# A fitted model's guesses (not first-principles results)

compound  space group  functional  electron-polaron mass m_pol [m₀]
TaNbO2NF3  Pnma  ML-r2SCAN+rVV10 and r2SCAN  2.2
BaMg5S6  C2/m  ML-r2SCAN  0.7
HgZnSn2P4  I-4  ML-r2SCAN  0.06
PbHfS3  Pnma  ML-r2SCAN  1.6
K2Zn(CO3)2  R-3m  ML-r2SCAN  1.7
Bi2Te2O  R3m  ML-r2SCAN+rVV10 and r2SCAN  0.25
CsNdMgTe3  Cmcm  ML-r2SCAN+rVV10 and r2SCAN  0.9
BaNbAsO6  P312  ML-r2SCAN  1.6
K2RbNaAg2P2  P-6c2  ML-r2SCAN+rVV10 and r2SCAN  0.33
YGdO4  P2/c  ML-r2SCAN  5
MgZn2S3  I-4m2  ML-r2SCAN+rVV10 and r2SCAN  0.25
Ag2B2O3S  C2  ML-r2SCAN  0.7
C8H14O4  P1  ML-r2SCAN  8
InGaP2S8  P222  ML-r2SCAN+rVV10 and r2SCAN  5
Ca3Ga2N4  C2/c  ML-r2SCAN  0.34
Ba4LaYTa2O12  P21/c  ML-r2SCAN  1.8
Y7ScNb8O32  C2  ML-r2SCAN  13
Ba3Sb2  Pnma  ML-r2SCAN+rVV10 and r2SCAN  0.6
K5Li2PrF10  Pnma  ML-r2SCAN  2.2
Al5Sb3Te3  Pmm2  ML-r2SCAN  0.35
Ga4Se3SI4  Pnma  ML-r2SCAN+rVV10 and r2SCAN  0.7
AuAlWO6  I-42m  ML-r2SCAN  2.7
SrBi2O4  C2/m  ML-r2SCAN+rVV10 and r2SCAN  1.0
HfMg2SnHg2O8  C2/m  ML-r2SCAN  0.5
Ba2GeSiN4  I-4  ML-r2SCAN  1.1
KBiP2S6  R3  ML-r2SCAN+rVV10 and r2SCAN  3.0
Al4Si12C17  P1  ML-r2SCAN  0.7
Sr15TiO17  Pmm2  ML-r2SCAN+rVV10 and r2SCAN  1.7
H30C29N6Cl2O8  R-3m  ML-r2SCAN+rVV10 and r2SCAN  9
AcGd3BiSb3O16  P2/c  ML-r2SCAN  0.8
Sr3Ga3Ge2SbO14  P321  ML-r2SCAN  0.7
Na2TiS3  Cmc21  ML-r2SCAN  3.8